These calculated values have been blurred a little, so none is exact.

If you need the conduction band offset Ec(InOBr) − Ec(MgCl₂) for an InOBr/MgCl₂ heterobilayer, approximate r2SCAN+rVV10 with HSE06 band edges gives about -2.35 eV.
With the approximate PBE0 functional, the trap level Et − Ev (1-/0) for a N atom occupying an O lattice site complexed with an O vacancy (N_{O}–V_{O}) in sapphire (Al₂O₃) works out to about 4.99 eV.
Within the approximate HSE06 approximation, the E_bind (energy cost of separating the pair) for Sr_{Hf}′′ + Hᵢ• ⇌ (Sr_{Hf}–Hᵢ)′ for a Sr atom occupying a Hf lattice site complexed with the H interstitial (Sr_{Hf}–Hᵢ) in ferroelectric orthorhombic HfO₂ takes the value about 0.0 eV.
Turning to the TiCo₂Ga–4H-SiC (0001̄) interface (remark: this method failed its lab check), the approximate r2SCAN with HSE06 band edges p-type barrier height amounts to about 1.00 eV.
Question: For a-ZrO₂ with a crystalline Mo₃Au metal gate, interfacial oxygen 4.5 nm⁻² (remark: a learned potential made the glass), what is the ideal work of separation with unrelaxed surfaces in approximate r2SCAN? Answer: 3.04 J/m2.
Q: What is the approximate r2SCAN+rVV10 with HSE06 band edges valence band offset Ev(phosphorene) − Ev(LaOBr) for a LaOBr/phosphorene heterobilayer (remark: this method failed a lab check: barrier for holes)? A: about 2.50 eV.
Property: ΔΦBn; system: the Al-doped a-Ti₀.₅₀Si₀.₅₀/Si contact (wide-cell sample 3, dopant on Si site 3 in plane 5, with 4 Si neighbors); approximate r2SCAN (VASP, unrelaxed, k points: 3) value: 0.43 eV.
